formula & symmetry & functional & remark & estimated minimum direct band gap [eV] \\
\hline
Ba1 K2 Si1 & Cmcm, no. 63 & ML-r2SCAN & - & 0.33 \\
Cu1 H18 N8 O16 Si18 & P$\bar{1}$, no. 2 & ML-r2SCAN+rVV10 & - & 2.00 \\
Pd2MgMoS6 & Fm-3m & ML-r2SCAN+U & - & 0.67 \\
Ba2 La2 O5 & Cmce, no. 64 & ML-HSE06 & - & 4.59 \\
SrMg3GeN4 & I41/a & ML-r2SCANh & - & 3.47 \\
Sr4As2O & I4/mmm & ML-r2SCAN+rVV10 & - & 1.58 \\
C$_{16}$H$_{13}$N$_3$O$_5$La & P$\bar{1}$, no. 2 & ML-r2SCAN+rVV10 & - & 3.06 \\
C$_8$H$_4$N$_8$ & P2$_1$, no. 4 & ML-HSE06 & - & 4.02 \\
CaAu2GeSe4 & I222 & ML-HSE06 & - & 1.69 \\
Br20 F1 Ge1 Nb9 O9 & P1, no. 1 & ML-r2SCAN+D4 & - & 1.02 \\
Mg4Si6O6N6Te & P-43m & ML-HSE06 & - & 4.68 \\
Cd1 Mg3 S4 & I$\bar{4}$2m, no. 121 & ML-r2SCAN+rVV10 & - & 3.33 \\
Ni2 O11 Pb3 Si3 & P$\bar{6}$, no. 174 & ML-r2SCAN & - & 2.49 \\
Br1 Li1 O6 Pb2 & P2/m, no. 10 & ML-r2SCAN & - & 2.70 \\
Ca3 La2 O11 Sr2 Te1 & C2/m, no. 12 & ML-r2SCAN & - & 4.01 \\
kirschsteinite (CaFeSiO$_4$) & - & ML-r2SCAN & - & 1.73 \\
As1 Ba1 Te1 & Cm, no. 8 & ML-HSE06 & - & 1.42 \\
Ag3 Sb4 Y3 & I$\bar{4}$3d, no. 220 & ML-HSE06 & - & 0.99 \\
scandium sulphate & P2$_1$/c, no. 14 & ML-HSE06 & - & 6.56 \\
Ga1 S3 Sr2 & P$\bar{1}$, no. 2 & ML-r2SCAN & - & 2.60 \\
O9 Tb4 Y2 & P2$_1$/c, no. 14 & ML-HSE06 & 4f levels left out & 5.47 \\
La3Y6Sc2AlO18 & Fmmm & ML-r2SCAN+rVV10 & - & 3.73 \\
Co1 F6 K2 Zn1 & P4/mmm, no. 123 & ML-r2SCAN+U & - & 3.86 \\
F2 O4 Sn1 Te1 & P2/c, no. 13 & ML-HSE06 & - & 3.39 \\
Ag2 F8 K1 Rb1 & I4/mcm, no. 140 & ML-r2SCAN & - & 2.19 \\
Fe2 Ge2 Pb2 S9 & Pbcn, no. 60 & ML-r2SCAN+U & - & 1.38 \\
Ba4 O1 P2 & Cmce, no. 64 & ML-HSE06 & - & 1.55 \\
As2 Ca2 S3 Se2 & P$\bar{3}$m1, no. 164 & ML-HSE06 & - & 1.38 \\
Ba1 O5 Ti1 Zr1 & C2/c, no. 15 & ML-HSEsol & - & 4.83 \\
SrCaZnCdO4 & P-1 & ML-r2SCAN+U & - & 2.15 \\
C$_4$H$_{14}$N$_2$O$_6$Nb$_2$Be$_2$ & P2$_1$/c, no. 14 & ML-HSE06 & - & 5.08 \\
Ac1 Ba1 F1 Se2 & P4/nmm, no. 129 & ML-HSE06 & - & 1.68 \\